Values estimated by a neural network for materials that may not exist (not calculations):

Q: What does ML-DD-RSH-CAM give for the Sb vacancy in BiCs2Sb (P212121) (remark: further charges may be stable)?
A: The acceptor ionization energy (0/1−) is 0.96 eV.

Q: What does ML-r2SCAN give for PrAs (P63/mmc)?
A: The ΔH_f is -1.66 eV atom⁻¹.